{"formula": "MoSb2O6", "sg": "C2/m, #12", "xc": "ML-r²SCAN+U", "hole effective mass [m_0]": 1.40}
{"formula": "Be3H5Br", "sg": "Cmcm, #63", "xc": "ML-DFT-r2SCAN", "hole effective mass [m_0]": 1.65}
{"formula": "FrRbYb2Br8", "sg": "R-3", "xc": "ML-r²SCAN+U+rVV10", "hole effective mass [m_0]": 5.6}
{"formula": "Ba3PO2N2H", "sg": "P21/c, #14", "xc": "ML-DFT-r2SCAN", "hole effective mass [m_0]": 3.10}
{"formula": "Ra2Bi2O5", "sg": "Pmma, #51", "xc": "ML-r²SCAN, averaged at 300 K, over all directions", "⟨m_h*⟩ [m_0]": 1.19}
{"formula": "ordered ZrTe0.5S1.5", "sg": "P21, #4", "xc": "ML-DFT-r2SCAN", "hole effective mass [m_0]": 0.51}
{"formula": "Na6NbSbAs2O10", "sg": "Fmm2, #42", "xc": "ML-DFT-r2SCAN", "hole effective mass [m_0]": 2.29}
{"formula": "GaAl4N5", "sg": "P4", "xc": "ML-DFT-r2SCAN", "hole effective mass [m_0]": 1.55}
{"formula": "BaCeP2", "sg": "R-3m, #166", "xc": "ML-r²SCAN+rVV10", "hole effective mass [m_0]": 1.10}
{"formula": "Sr2SnSiN4", "sg": "P21, #4", "xc": "ML-DFT-r2SCAN", "hole effective mass [m_0]": 1.95}
{"formula": "CaGaFeSnO6", "sg": "C2/m, #12", "xc": "ML-r²SCAN+U", "hole effective mass [m_0]": 7.4}
{"formula": "KNaBeH4", "sg": "P63, #173", "xc": "ML-DFT-r2SCAN", "hole effective mass [m_0]": 3.4}
{"formula": "Mg4Al6PoO12", "sg": "I-43m, #217", "xc": "ML-DFT-r2SCAN", "hole effective mass [m_0]": 14.5}
{"formula": "Ag2GaGeO3N", "sg": "Pmn21", "xc": "an ML model of a calculation of effective masses (r²SCAN on HSE06's structure, without spin-orbit coupling)", "⟨m_h*⟩ [m_0]": 1.91}
{"formula": "CaCdIrO6", "sg": "P312, #149", "xc": "ML-DFT-r2SCAN", "hole effective mass [m_0]": 4.7}
{"formula": "BeFe2I8", "sg": "P1, #1", "xc": "ML-r²SCAN+U+rVV10", "hole effective mass [m_0]": 3.23}
{"formula": "Tl(VO)2(PO4)2", "sg": "Fdd2", "xc": "ML-r²SCAN+U", "hole effective mass [m_0]": 10.2}
{"formula": "Sr7Ca2GeH2O12", "sg": "P63mc, #186", "xc": "ML-DFT-r2SCAN", "hole effective mass [m_0]": 6.8}
{"formula": "Ca4AsPF2", "sg": "C2221", "xc": "ML-DFT-r2SCAN", "hole effective mass [m_0]": 0.96}
{"formula": "Mg6Mn3Ni5PdO16", "sg": "C222, #21", "xc": "ML-r²SCAN+U", "hole effective mass [m_0]": 3.4}
{"formula": "NiMnO2", "sg": "C2/m, #12", "xc": "ML-r²SCAN+U", "hole effective mass [m_0]": 1.99}
{"formula": "MnIn(BiF4)F2", "sg": "C2", "xc": "ML-r²SCAN+U", "hole effective mass [m_0]": 2.96}
{"formula": "Rb5Mn6Co4H16F24", "sg": "C2/m, #12", "xc": "ML-DFT-r2SCAN", "hole effective mass [m_0]": 39}
{"formula": "Li5SiP3", "sg": "C2, #5", "xc": "ML-DFT-r2SCAN", "hole effective mass [m_0]": 0.84}